crystal	functional	remark	predicted Tauc gap [eV]
Sr-Bi-O glass (cation ratio Sr:Bi = 57:43)	ML-r²SCAN with HSE06's shift	a learned potential made the glass; this method failed a lab check	3.14
Hf12.8Al10.7Nb11O58.3N7.2 glass	ML-r²SCAN with HSE06's shift	a learned potential made the glass; this method failed a lab check	3.83
amorphous Hf88Cu12 oxide	ML-r²SCAN with HSE06's shift	a learned potential made the glass; this method failed a lab check	4.55
Ga-Ta-Pb-O glass (cation ratio Ga:Ta:Pb = 39:38:23)	ML-r²SCAN with HSE06's shift	a learned potential made the glass; this method failed a lab check	4.29
Se-Sb-Hf glass (32 at.% Sb and 12 at.% Hf, balance Se)	ML-r²SCAN with HSE06's shift	a learned potential made the glass; this method failed a lab check	1.34
amorphous Ba69Ta31 oxide	ML-r²SCAN with HSE06's shift	a learned potential made the glass; this method failed a lab check	4.86
Si-S-Se glass (16 at.% S and 15 at.% Se, balance Si)	ML-r²SCAN with HSE06's shift	a learned potential made the glass; this method failed a lab check	1.60
SiMgBON glass (26.6 at.% Si, 14.9 at.% Mg, 3.6 at.% B, 17.6 at.% O and 37.3 at.% N)	ML-r²SCAN with HSE06's shift	a learned potential made the glass; this method failed a lab check	4.70
Nb-Si-O glass (cation ratio Nb:Si = 83:17)	ML-r²SCAN with HSE06's shift	a learned potential made the glass; this method failed a lab check	4.24
Si36Ca3.6O30.2N30.2 glass	ML-r²SCAN with HSE06's shift	a learned potential made the glass; this method failed a lab check	5.11
amorphous P65Hf20Fe15 oxide	ML-r²SCAN with HSE06's shift	a learned potential made the glass; this method failed a lab check	5.04
Hf-La-Si-O glass (cation ratio Hf:La:Si = 50:37:13)	ML-r²SCAN with HSE06's shift	a learned potential made the glass; this method failed a lab check	5.62